Estimates from a network trained on simulations for materials that may not exist (not first-principles results):

Compound & Method & Remark & Change in threshold voltage [V] \\
\hline
amorphous SiO2/HfO2 gate stack with 75% V–25% Sn oxide dipole layer & ML-r2SCAN & a learned potential made the glass; this method failed a lab check; the HfO2 is largely crystalline & -0.178 \\
amorphous SiO2/HfO2 gate stack with 75% Ce–25% Sc oxide dipole layer & ML-r2SCAN & a learned potential made the glass; this method failed a lab check; the HfO2 is largely crystalline & -0.438 \\
amorphous SiO2/HfO2 gate stack with 50% Ta–50% V oxide dipole layer & ML-r2SCAN & a learned potential made the glass; this method failed a lab check; the HfO2 is largely crystalline & -0.288 \\
amorphous SiO2/HfO2 gate stack with 50% Li–50% Gd oxide dipole layer & ML-r2SCAN & a learned potential made the glass; this method failed a lab check; the HfO2 is largely crystalline & -0.698 \\
amorphous SiO2–HfO2 dielectric stack whose Be–Mg–O interlayer contains 10.9×10¹⁴ cations per square centimetre (50% Be and 50% Mg) & ML-r2SCAN & a learned potential made the glass; this method failed a lab check; the HfO2 is largely crystalline & -0.148 \\
amorphous SiO2/HfO2 gate stack with 75% Mg–25% Al oxide dipole layer & ML-r2SCAN & a learned potential made the glass; this method failed a lab check; the HfO2 is largely crystalline & -0.254 \\
amorphous SiO2/HfO2 gate stack with 75% Dy–25% Y oxide dipole layer & ML-r2SCAN & a learned potential made the glass; this method failed a lab check; the HfO2 is largely crystalline & -0.388 \\
amorphous SiO2/HfO2 with a dipole layer of Sm oxide & ML-r2SCAN & a learned potential made the glass; this method failed a lab check; the HfO2 is largely crystalline & -0.492 \\
amorphous SiO2–HfO2 dielectric stack whose Na–V–O interlayer contains 10.9×10¹⁴ cations per square centimetre (50% Na and 50% V) & ML-r2SCAN & a learned potential made the glass; this method failed a lab check; the HfO2 is largely crystalline & -1.096 \\
amorphous SiO2/HfO2 with a dipole layer of Ce oxide & ML-r2SCAN & a learned potential made the glass; this method failed a lab check; the HfO2 is largely crystalline & -0.486 \\
stack with P oxide between amorphous SiO2 and amorphous HfO2 at a coverage of 10.9×10¹⁴ cations/cm² & ML-r2SCAN & a learned potential made the glass; this method failed a lab check; the HfO2 is largely crystalline & -0.478 \\
amorphous SiO2/HfO2 with an oxide layer of 75% Ag and 25% Al & ML-r2SCAN & a learned potential made the glass; this method failed a lab check; the HfO2 is largely crystalline & -0.799 \\
stack with Tm oxide between amorphous SiO2 and amorphous HfO2 at a coverage of 10.9×10¹⁴ cations/cm² & ML-r2SCAN & a learned potential made the glass; this method failed a lab check; the HfO2 is largely crystalline & -0.244 \\
amorphous SiO2–HfO2 dielectric stack whose Na–Sc–O interlayer contains 10.9×10¹⁴ cations per square centimetre (50% Na and 50% Sc) & ML-r2SCAN & a learned potential made the glass; this method failed a lab check; the HfO2 is largely crystalline & -0.969 \\
amorphous SiO2/HfO2 gate stack with 50% Dy–50% Ge oxide dipole layer & ML-r2SCAN & a learned potential made the glass; this method failed a lab check; the HfO2 is largely crystalline & -0.199 \\
amorphous SiO2/HfO2 with an oxide layer of 50% Mg and 50% Sr & ML-r2SCAN & a learned potential made the glass; this method failed a lab check; the HfO2 is largely crystalline & -0.820 \\
amorphous SiO2/HfO2 gate stack with 75% W–25% Sn oxide dipole layer & ML-r2SCAN & a learned potential made the glass; this method failed a lab check; the HfO2 is largely crystalline & -0.245 \\
amorphous SiO2/HfO2 gate stack with 50% Ba–50% La oxide dipole layer & ML-r2SCAN & a learned potential made the glass; this method failed a lab check; the HfO2 is largely crystalline & -1.063 \\
amorphous SiO2/HfO2 gate stack with 50% Ca–50% Gd oxide dipole layer & ML-r2SCAN & a learned potential made the glass; this method failed a lab check; the HfO2 is largely crystalline & -0.694 \\
amorphous SiO2/HfO2 gate stack with 75% Po–25% Sr oxide dipole layer & ML-r2SCAN & a learned potential made the glass; this method failed a lab check; the HfO2 is largely crystalline & -0.943 \\
amorphous SiO2/HfO2 gate stack with 50% Mg–50% Sm oxide dipole layer & ML-r2SCAN & a learned potential made the glass; this method failed a lab check; the HfO2 is largely crystalline & -0.430 \\
amorphous SiO2/HfO2 gate stack with 50% Dy–50% Ra oxide dipole layer & ML-r2SCAN & a learned potential made the glass; this method failed a lab check; the HfO2 is largely crystalline & -0.767 \\
amorphous SiO2/HfO2 gate stack with 75% Ga–25% Ti oxide dipole layer & ML-r2SCAN & a learned potential made the glass; this method failed a lab check; the HfO2 is largely crystalline & 0.108 \\
amorphous SiO2/HfO2 with an oxide layer of 75% Nb and 25% Ac & ML-r2SCAN & a learned potential made the glass; this method failed a lab check; the HfO2 is largely crystalline & -0.288 \\